Al2GaPd3 (P3, No. 143) by ML-r2SCAN meta-GGA → plasma frequency 4.7 eV
GaHfHoInPr2 (C2/c, No. 15) by ML-r2SCAN meta-GGA → plasma frequency 2.0 eV
CaHf3Zn2 (Cmmm, No. 65) by ML-r2SCAN meta-GGA → plasma frequency 2.6 eV
YMnGeN (P4/nmm) by ML-r2SCAN meta-GGA → plasma frequency 2.1 eV
CaGa5Rh8Si3Y10 (P-6m2, No. 187) by ML-r2SCAN meta-GGA → plasma frequency 2.4 eV
CuGeIn3Ni3Pd4 (Cm, No. 8) by ML-r2SCAN meta-GGA → plasma frequency 5.2 eV
CaGe2NiRu (I-4m2, No. 119) by ML-r2SCAN meta-GGA → plasma frequency 4.0 eV
Al18In3Mn4Rh9Y2 (P-4, No. 81) by ML-r2SCAN meta-GGA → plasma frequency 1.9 eV
BrGe3Pr4 (P63/mmc, No. 194) by ML-r2SCAN meta-GGA → plasma energy in r2SCAN 2.1 eV
Cs2Hg (P-3m1, No. 164) by ML-r2SCAN+rVV10 → plasma frequency 2.3 eV
Ba2CuGe3Sn4 (P-3m1) by ML-r2SCAN meta-GGA → plasma frequency 3.9 eV
Ba2LaMg (P4mm, No. 99) by ML-r2SCAN meta-GGA → plasma frequency 1.9 eV
La3ScAl8 (R3m) by ML-r2SCAN meta-GGA → plasma frequency 3.2 eV
triiron aluminide (I4/mmm, No. 139) by ML-r2SCAN meta-GGA → plasma frequency 5.8 eV
BeCs6O2 (P-31m, No. 162) by ML-r2SCAN+rVV10 → plasma frequency 1.8 eV
Ba5Si3 (P4/ncc, No. 130) by ML-r2SCAN meta-GGA → plasma frequency 0.9 eV
Sc3Ag2HPd2Au2 (Pmn21) by ML-r2SCAN meta-GGA → plasma frequency 3.6 eV
KCeCs2P2 (P-3m1) by ML-r2SCAN meta-GGA → plasma frequency 0.7 eV
NbNi3Se5 (Pmn21, No. 31) by ML-r2SCAN+rVV10 → plasma frequency 1.6 eV
Ag16BiSi7 (Immm, No. 71) by ML-r2SCAN meta-GGA → plasma frequency 4.3 eV
AgSn (Cmcm, No. 63) by ML-r2SCAN+rVV10 → plasma frequency 7.4 eV
Ag2PdSn3 (P4/mmm, No. 123) by ML-r2SCAN meta-GGA → plasma frequency 7.0 eV
Ba8Sr7Ga5Au2 (C2/m) by ML-r2SCAN meta-GGA → plasma frequency 1.3 eV
C2UZr (Fd-3m, No. 227) by ML-r2SCAN meta-GGA → plasma frequency 2.7 eV
Mn8WZr3 (P1, No. 1) by ML-r2SCAN meta-GGA → plasma frequency 1.3 eV
CoTiZn (P4mm, No. 99) by ML-r2SCAN meta-GGA → plasma frequency 3.3 eV
CN3Nb6O2 (C2/m, No. 12) by ML-r2SCAN meta-GGA → plasma frequency 3.9 eV
FrP2Ru2 (P63mc, No. 186) by ML-r2SCAN meta-GGA → plasma frequency 3.3 eV
CSe3Ta3 (R-3, No. 148) by ML-r2SCAN meta-GGA → plasma frequency 2.2 eV
Pd2SiSnY2 (P-6m2, No. 187) by ML-r2SCAN meta-GGA → plasma frequency 4.4 eV
Ba2MgO6Sb (Fm-3m, No. 225) by ML-r2SCAN, from the Fermi surface → mean plasma frequency 1.6 eV
MoTa8W2 (C2/m, No. 12) by ML-r2SCAN meta-GGA → plasma frequency 5.8 eV